Surrogate-model predictions

cubic TiN(100)/cubic CsH(100) junction by ML-r²SCAN+rVV10 (remark: this method failed a lab check: work of separation) => work of separation 0.55 J m⁻²
TiAl-terminated Ti3AlC(111)–In(101) interface by ML-r²SCAN+rVV10 (remark: this method has passed no lab check, and failed one on pairs that react) => work of separation 2.5 J m⁻²
cubic TiN(100)/orthorhombic Ag2GeS3(110) junction by ML-r²SCAN+rVV10 (remark: this method failed a lab check: work of separation) => work of separation 1.18 J m⁻²
cubic YP(100)/orthorhombic CaAg(010) junction by ML-r²SCAN+rVV10 => work of separation 0.9 J m⁻²
C49 ZrSi2(021)/B2 TiTc(100) junction by ML-r²SCAN+rVV10 => work of separation 4.99 J m⁻²
C15 LuIr2(110)/eulytite-type Bi4Ge3O12(110) junction by ML-r²SCAN+rVV10 (remark: this method failed a lab check: work of separation) => work of separation 2.52 J m⁻²
cubic BaMoO3(100)/orthorhombic CaZrO3(010) junction by ML-r²SCAN+rVV10 (remark: this method failed a lab check: work of separation) => work of separation 2.69 J m⁻²
cubic TiC(100)/rhombohedral NiS(10-11) junction by ML-r²SCAN+rVV10 => work of separation 1.77 J m⁻²
LaInO3(010)–Fe(110) interface by ML-r²SCAN+rVV10 (remark: this method failed a lab check: a work of adhesion's change between two substrates) => work of separation 2.44 J m⁻²
trigonal Ti2O(10-10)/C15 MgCu2(100) junction by ML-r²SCAN+rVV10 => work of separation 3.58 J m⁻²
tetragonal Fe2B(001)/ferroelectric orthorhombic ZrO2(100) junction by ML-r²SCAN+rVV10 (remark: this method failed a lab check: work of separation) => work of separation 2.18 J m⁻²
hexagonal NiSb(10-11)/rhombohedral RbHoSe2(0001) junction by ML-r²SCAN+rVV10 (remark: this method failed a lab check: work of separation) => work of separation 0.37 J m⁻²